* MnSe6O13 [No. 148], at a temperature of 300 K: ML-r2SCAN+U median mean free path of heat-carrying phonons 17.4 nm
* SrCo2SnO6 [R3], at 300 K: ML-r2SCAN+U median mean free path of heat-carrying phonons 62 nm
* MgAl2P2 (magnesium aluminum phosphide) [No. 194], at a temperature of 300 K: ML-r2SCAN median mean free path of heat-carrying phonons 15.0 nm
* Al4Zr3O12 (aluminum zirconium oxide) [No. 125], at a temperature of 300 K: ML-r2SCAN median mean free path of heat-carrying phonons 61 nm